These calculated values have been blurred a little, so none is exact

[approximate HSE06] polar orthorhombic HfO2, Al_Hf-Ta_Hf complex (remark: some electrons of Al_Hf–Ta_Hf(-6) may be the host's own; Al_Hf–Ta_Hf(-6) may not be converged; some electrons of Al_Hf–Ta_Hf(-8) may be the host's own; Al_Hf–Ta_Hf(-8) may not be converged): CBM-referenced depth of ε(-6/-8) = 0.26 eV